Machine-learning estimates, not calculations

{"compound": "CaZn2P2(0001) [P-3m1] on top of MgCl2(0001) [P-3m1]", "method": "ML-predicted r2SCAN+rVV10", "interface separation energy [J/m^2]": 0.2}